We used a machine-learned model to estimate what the named method would give for every value below; these are not calculations or measurements. Some random noise has been added.

The estimated hybrid DFT (HSE06) functional places the pairing energy for neutral defects (energy cost of separating the pair) for a pair made of a substitutional As atom and a substitutional Pd atom in diamond-cubic Ge (Fd-3m, no. 227) at about 1.7 eV.
Q: What is the estimated hybrid DFT (HSE06) binding energy (positive if they attract) (between neutral defects) for the (Hf(i) + Au(i)) complex in diamond cubic Si (Fd-3m)? A: about 1.80 eV.
When Be on the Si sublattice at the Ti3Rh5 (relaxed from COD 1523696)/Si(111) interface (remark: an idealized interface) is treated with estimated DFT (r2SCAN), the bulk-to-interface transfer energy (dopant energy at the best interface site minus that in the semiconductor) is -1.8 eV.
Here the work of adhesion (energy per area to part the interface into relaxed surfaces, leaving the impurity where the energy is lower) for an interface holding Mg at 6.3 atoms per nm² between Ga(010) and fluorite-structured ThO2(110) (remark: this method failed a lab check: a work of adhesion's change between two substrates) is given by estimated r²SCAN+rVV10 as 1.4 J m⁻².
The entry for an arsenic–tellurium defect pair (As_O–Te_O) in B1 magnesium oxide records the estimated hybrid DFT (HSE06) binding energy (positive if they attract) (between neutral defects) as about 0.4 eV.
Next is a layer of Bi(0001) on a substrate of ZrO2(001) (baddeleyite type) with 9.3 atoms/nm² of O sandwiched between them (remark: not checked against measurements), where estimated DFT (r2SCAN) puts the relaxed work of separation (cost per unit area of detaching the film, with the impurity on the more favourable face) at 0.0 J m⁻².
Question: For Bi(0001) deposited over 4.9 atoms/nm² of P on rock salt-structured VC(001) (remark: this method has passed no lab check, and failed one on pairs that react), what is the relaxed film-substrate work of separation in estimated r²SCAN+rVV10? Answer: about 0.55 J m⁻².
When a vacancy on the Mg sublattice paired with a vanadium atom occupying a Mg lattice site in MgO is treated with estimated hybrid DFT (HSE06), the association energy for neutral defects (energy released on pairing) is 5.1 eV.
As for Ag(001) on Ta-ended CuAl2-structured Ta2B(001) with 1.0e15 O atoms per square centimetre trapped beneath the film (remark: this method has passed no lab check, and failed one on pairs that react), the relaxed work of adhesion with estimated r²SCAN+rVV10 comes out at 0.84 J m⁻².
We report the estimated DFT (r2SCAN) minimum segregation energy (interface minus semiconductor interior, at the most favourable site) for the Co (hcp)/Si(001) heterointerface hosting interstitial H (remark: an idealized interface) as about -0.9 eV.
Estimated r²SCAN+rVV10 relaxed film-substrate work of separation for the Tl(0001)-on-sinoite-structured Si2N2O(110) interface carrying 1.4e15 F atoms per square centimetre (remark: this method failed its lab check): about 1.7 J m⁻².
